A fitted model's guesses for real and hypothetical materials (not simulated directly).

Re(0001) on C(111) (diamond structure)
functional: ML-r2SCAN+rVV10 with HSE06 band edges
n-type SBH: 4.06 eV